Rough figures, taken from calculations and perturbed at random.

The pairing energy for neutral pair from neutral constituents (positive = bound) that approximate HSE06 assigns to Se on the As site adjacent to Cu on the Ga site in AsGa is about 1.7 eV.
As for a substitutional P impurity (Ge or Si site) at the Si0.5Ge0.5-on-Si(001) interface (1.69×10¹⁴ cm⁻²) (remark: the alloy is an ordered stand-in), the E_rel (Ge site, Si0.5Ge0.5 interior, main interface site = 0) with approximate r2SCAN comes out at 0.12 eV.
Approximate r²SCAN+rVV10 puts the separation work for hexagonal MoN(10-10) covered by orthorhombic perovskite SrRuO3(010) at about 3.39 J m-2.
Modelling the Cu/SiGe(110) contact with approximate r²SCAN with HSE06 band edges, one finds that the hole injection barrier is about 0.60 eV.
At the approximate HSE06 level, the Ec − ε(0/−) for Sn on the Hf site adjacent to Sc on the Hf site in monoclinic HfO2 (P2_1/c) is about 5.3 eV.
For the energy barrier for migration along [0 0 1] for Al migration by the interstitial mechanism in Si3N4 (P63/m, β-phase, charge +1), the approximate HSE06 value is about 0.25 eV.
The per-defect segregation energy obtained with approximate r²SCAN (VASP, on a learned potential's structure, cutoff ev: 450, mesh ang: 32, semicore: True) for the O-decorated Ru (10-11) grain boundary (interstitial site 2 + tight substitutional site) is about -1.8 eV.
Q: What is the approximate r2SCAN segregation energy from bulk Ge for lead replacing germanium or silicon at the interface of Si0.5Ge0.5 grown on (001)-oriented germanium (1.55×10¹⁴ cm⁻²) (remark: the alloy is an ordered stand-in)? A: about -0.05 eV.
When the Ge/Si(110) heterojunction with Br incorporated interstitially at the interface (1.59×10¹⁴ cm⁻²) (remark: another sort of site lies lower) is treated with approximate HSE06, the interstitial energy in the silicon interior with respect to the main interface site is 0.24 eV.
For In0.25Ga0.75N on (0001) GaN with P substitution for N at the interface (0.71×10¹⁴ cm⁻²), approximate r2SCAN gives the change in the band discontinuities ΔEv and ΔEc (In0.25Ga0.75N minus GaN) as -0.03 eV.
With approximate r2SCAN, the ε(2−/3−) − Ev for Zn on Ga's site next to a vacancy of Ga in wurtzite GaN (P63mc) (remark: Zn_Ga–v_Ga can rearrange into a lower defect) is 1.99 eV.
For Mg in place of Al or Ga at the interface of Al0.5Ga0.5As on GaAs(001) (0.78×10¹⁴ per cm²), the approximate r2SCAN dopant energy at the interface relative to that in bulk GaAs is about 0.0 eV.
Note that the approximate r²SCAN+rVV10 with HSE06 band edges electron injection barrier for a hexagonal TiSe(10-10)/tetragonal Sr4As2O(001) Schottky contact (remark: this method failed a lab check: a barrier's change between two metals on one substrate) is about 0.4 eV.
At the approximate r²SCAN (VASP, on a learned potential's structure, cutoff ev: 450, mesh ang: 32, semicore: True) level, the per-defect segregation energy for a Σ27(115) rhodium grain boundary with oxygen occupying interstice 1 is about -1.53 eV.
With approximate PBE0, the ε(+/−) − Ev for Ca on Ga's site next to a vacancy of O in β-Ga2O3 (C2/m) is about 3.8 eV.
In the approximate HSE06 + SOC description of P for Ge in the film (site 5, with 3 Ti, 2 Ge and 1 Si as neighbours) at a contact of amorphous Ti0.33(Si,Ge)0.67 on Si0.5Ge0.5, sample 4, the ΦBn shift is about -0.1 eV.
